Estimated by a model fitted to DFT

## monoclinic HfO2 in P21/c, interstitial C next to interstitial F
estimated HSE06 results
binding energy Eb (neutral pair from neutral constituents, energy released on pairing): 2.82 eV

## ceria (cerium(IV) oxide), Li_Ce–Mg_Ce pair
surrogate HSE06 results
binding energy Eb (Li_Ce⁻¹ + Mg_Ce⁻¹ ⇌ (Li_Ce-Mg_Ce)⁻², energy released on pairing): 1.01 eV

## cubic indium sesquioxide, Sc_In–V_In pair
ML-estimated HSE06 results
binding energy Eb (neutral pair from neutral constituents, energy released on pairing): 0.28 eV

## cubic magnesium monoxide in Fm-3m, Ba_Mg–C_O pair
estimated HSE06 results
binding energy Eb (Ba_Mg⁰ + C_O⁺⁴ ⇌ (Ba_Mg-C_O)⁺⁴, energy released on pairing): 1.69 eV

## 3C-SiC in F-43m, vacancy of Si next to interstitial K
ML-HSE06 results
binding energy Eb (neutral pair from neutral constituents, energy released on pairing): 2.87 eV

## diamond cubic Si in Fd-3m, Ge on Si's site next to interstitial Mn
ML-predicted HSE06 results
binding energy Eb (Fermi level at the conduction band minimum, energy released on pairing): 0.02 eV

## cubic carbon in Fd-3m, Be_C–F_i pair
surrogate HSE06 results
binding energy Eb (Be_C⁻² + F_i⁻¹ ⇌ (Be_C-F_i)⁻³, energy released on pairing): -1.86 eV

## zinc-blende boron nitride, Li_B–P_B pair
ML-estimated HSE06 results
binding energy Eb (Li_B⁻² + P_B⁰ ⇌ (Li_B-P_B)⁻², energy released on pairing): 0.78 eV